Surrogate-model predictions

Compound	Theory	Remark	Work of separation [J/m²]
BaAg₂ (011) on SrCuAs (101̄0)	ML-r2SCAN+rVV10	this method failed a lab check: work of separation	0.85
V (100) on LaRh₂ (111)	ML-r2SCAN+rVV10	-	3.34